A fitted model's guesses for materials that may not exist:

We ran ML-r2SCAN+rVV10 shifted to the HSE06 gap on RbAsSeS2 (Immm) and found that its index of refraction for c-polarized light (589 nm) is 2.6. When rhombohedral Mg$_3$MnNiO$_6$ (R-3c) is calculated with ML-r2SCAN+U shifted to the HSE06 gap, the index of refraction for c-polarized light (589 nm) is 2.1. We ran ML-r2SCAN+rVV10 shifted to the HSE06 gap on Ba2GaSbS5 (Cmc21) and found that its index of refraction for c-polarized light (589 nm) is 2.7. We ran ML-r2SCAN+U shifted to the HSE06 gap on ZnCo2RuF11 (I-4m2) and found that its index of refraction for c-polarized light (589 nm) is 1.7. When rhombohedral Al$_7$N$_5$O$_3$ (R3m) is calculated with ML-r2SCAN shifted to the HSE06 gap, the index of refraction for c-polarized light (589 nm) is 1.9. When WMoTe2Se2 (Pmmn) is calculated with ML-r2SCAN+rVV10 shifted to the HSE06 gap, the index of refraction for c-polarized light (589 nm) is 4.0. When trigonal Br$_6$InPbSc (P312) is calculated with ML-r2SCAN+U+rVV10 shifted to the HSE06 gap, the index of refraction for c-polarized light (589 nm) is 2.2. We ran ML-r2SCAN shifted to the HSE06 gap on hexagonal BeRbSb (P-6m2) and found that its index of refraction for c-polarized light (589 nm) is 2.7.